Properties predicted by machine learning for possibly hypothetical materials:

When CdLa$_2$Si [Fm-3m] is calculated with ML-r2SCAN meta-GGA, the atomic volume is 27.8 Å3/atom.
We ran ML-r2SCAN with spin–orbit coupling on TcCa$_2$LiH$_6$ [P-3m1] and found that its r2SCAN band gap with spin-orbit coupling is 2.06 eV.
When P6/mmm SrAg5(0001) on Pnma IrSi(010) is calculated with ML-r2SCAN+rVV10, the contact potential difference Φ(SrAg$_5$) − Φ(IrSi) is -1.14 eV.
When NaPtRhO4 [Pmmn] is calculated with ML-HSE06 hybrid DFT, the electronic polarizability is 11.6 Å³ per formula unit.
When Cu3Cr2O9 [P-1] (at 300 K) is calculated with ML-r2SCAN meta-GGA, the lattice thermal diffusivity α$_L$ is 0.58 mm²/s.
We ran ML-r2SCAN shifted to the HSE06 gap with spin–orbit coupling on UTlAgO$_4$ [I4mm] and found that its Abbe number is 17.9.
When Cu$_2$ZnSrO$_4$ [Cmmm] is calculated with ML-r2SCAN meta-GGA, the F$_{vib}$ including zero-point energy at 200 K is 38.2 meV per atom.
We ran ML-r2SCAN meta-GGA on K$_3$Sb$_4$As$_3$S$_6$O$_{33}$ [P-1] and found that its predicted smallest valence-to-conduction band separation at the same k-point is 4.67 eV.
When WBeN$_2$ [P6$_3$mc] is calculated with ML-r2SCAN meta-GGA, the reflectance in the transparent region below the gap is 0.275.
When HfRb$_6$Cl$_5$OF$_3$ [I4mm] is calculated with ML-r2SCAN+rVV10 shifted to the HSE06 gap, the direct optical absorption coefficient α at λ = 589 nm is 0.0 per μm.
We ran ML-r2SCAN meta-GGA on Cu$_6$Sc$_{12}$Th$_3$Ge$_8$ [P3m1] and found that its real part ε$_1$ of the complex permittivity for 633 nm light is 4.2.
We ran ML-r2SCAN meta-GGA on Ga$_3$InSn$_4$Y$_2$ [P-4m2] and found that its smallest principal value of unscreened ħω_p is 3.22 eV.
We ran ML-r2SCAN+rVV10 on Fe(110) on top of C54-structured TiSi$_2$(010) (remark: this method failed a lab check) and found that its angle of contact is 69 °.
We ran ML-r2SCAN+rVV10 with HSE06 band edges on an IrP$_3$(100)/Nb$_2$Se$_9$(001) stack and found that its electron barrier from Nb$_2$Se$_9$ into IrP$_3$ is 0.16 eV.
When Sc$_2$GdO$_5$ [Pbam] is calculated with ML-r2SCAN+U, the ZPE is 63.7 meV per atom.
When SnInSbSe [R3m] is calculated with ML-r2SCAN+rVV10, the √⟨v_F²⟩ is 3.74 ×10⁵ m/s.
When CaHfPd2Zn2 [P-3m1] is calculated with ML-r2SCAN meta-GGA, the spectral extent of optical hyperbolicity is 0.000 eV.
We ran ML-r2SCAN meta-GGA on the (001) surface of CaZn2B2 [Fddd] and found that its directionally averaged tensile surface stress is 0.32 N/m.
We ran ML-r2SCAN meta-GGA on Ti2Ni2SnSb [I-42d] and found that its interband imaginary permittivity ε″ at 3 eV is 18.5.
We ran ML-r2SCAN meta-GGA on Ra$_2$CaO$_6$H$_6$ [P2$_1$/c] and found that its m$_e$* (DOS) is 0.42 m_e.
We ran ML-r2SCAN meta-GGA on Ga$_2$Ho$_2$Si$_2$C [C2/m] and found that its resistivity–mean free path product along the best axis is 25.8 ×10⁻¹⁶ Ω m².
We ran ML-r2SCAN+rVV10 shifted to the HSE06 gap on N$_{20}$H$_{20}$O$_6$ [P-1] and found that its birefringence Δn at long wavelengths is 0.31.
We ran ML-r2SCAN+rVV10 on Rb2Be6CuP5 [Cmcm] (at 300 K) and found that its heat-capacity-weighted anharmonic phonon linewidth as a percentage of frequency is 1.25.
When Ba$_5$SiSn$_3$Pd$_3$ [Cmmm] is calculated with ML-r2SCAN meta-GGA, the absorptance averaged over the solar spectrum in the opaque limit is 52.9 %.